# Neural-network predictions for real and hypothetical materials (not first-principles results)

| Compound | Space group | Functional | Shear wave velocity [km s⁻¹] |
|---|---|---|---|
| BaAg2GeSe3O | P1, no. 1 | ML-r2SCAN+rVV10 | 1.66 |
| Zr5Mn4Cu | P4/mmm, no. 123 | ML-r²SCAN | 2.53 |
| Sc4PtIr2Zn | R-3m, no. 166 | ML-r²SCAN | 2.41 |
| Ba5La4Y3Te12 | Cmmm, no. 65 | ML-r2SCAN+rVV10 | 2.03 |
| Mn3RuTa2 | Pmc2_1, no. 26 | ML-r²SCAN | 2.77 |
| Y6PrSe3Te2 | C2/m | ML-r2SCAN+rVV10 | 2.45 |
| V3Ni2Pt3Rh | R3m | ML-r²SCAN | 2.69 |
| SrGeIn4Ga | P4/mmm | ML-r²SCAN | 1.65 |
| Mg3Ti3Ga6Ge2As2Ir2 | P1, no. 1 | ML-r²SCAN | 2.88 |
| LiCe3Al2SeS8 | P-3m1 | ML-r2SCAN+rVV10 | 2.47 |
| Zr3Ti7Si6 | P-62m, no. 189 | ML-r²SCAN | 4.42 |
| La3VO6 | Cmc21 | ML-r2SCAN+U | 2.71 |
| V3GaRu2 | P4/mmm, no. 123 | ML-r²SCAN | 3.45 |
| SrCsCu2O5 | Cm, no. 8 | ML-r²SCAN | 1.84 |
| ZnHfN | Pc, no. 7 | ML-r²SCAN | 2.72 |
| Rh5SiAl4 | P4/mmm, no. 123 | ML-r²SCAN | 3.47 |